Machine-learning estimates, not calculations

surrogate r2SCAN+rVV10 gives Sn(100) bonded to ZrC(110) (rock salt structure) (remark: this method has passed no lab check, and failed one on pairs that react) a work of separation of 2.69 J/m².
surrogate r2SCAN+rVV10 gives loellingite FeAs2(101) on a tetragonal CsN3(112) substrate a work of separation of 0.58 J/m².
surrogate r2SCAN+rVV10 predicts that CrSi2-type NbGe2(10-10) on a tetragonal FeNi(001) substrate has a work of separation of 3.24 J/m².
surrogate r2SCAN+rVV10 predicts that trigonal SnSe2(0001) on an orthorhombic Sc2Se3(001) substrate has a work of separation of 0.32 J/m².
surrogate r2SCAN+rVV10 predicts that hexagonal Zn(0001) on an orthorhombic YAlO3(110) substrate (remark: this method failed a lab check: work of separation) has a work of separation of 0.83 J/m².
surrogate r2SCAN+rVV10 predicts that face-centered cubic Au(111) on a B3 AlSb(110) substrate (remark: this method failed a lab check: work of separation) has a work of separation of 1.45 J/m².
surrogate r2SCAN+rVV10 predicts that hexagonal CdSe(10-10) on a monoclinic CaTiSiO5(100) substrate has a work of separation of 0.55 J/m².
surrogate r2SCAN+rVV10 predicts that tetragonal Ti4O5(001) on a tetragonal NbTe4(100) substrate has a work of separation of 1.18 J/m².
surrogate r2SCAN+rVV10 gives Tl(0001) on TiO2-ended SrTiO3(001) (cubic perovskite structure) (remark: this method failed a lab check: a work of adhesion's change between two substrates) a work of separation of 0.65 J/m².
surrogate r2SCAN+rVV10 gives B1 ThSe(100) on a cubic Th3P4(110) substrate (remark: this method failed a lab check: work of separation) a work of separation of 1.45 J/m².
surrogate r2SCAN+rVV10 gives B2 YbIn(100) on a 3R-CuCrO2(1-102) substrate (remark: this method failed a lab check: work of separation) a work of separation of 1.68 J/m².
surrogate r2SCAN+rVV10 gives hexagonal close-packed Os(0001) on a monoclinic Nb2Se(100) substrate a work of separation of 3.27 J/m².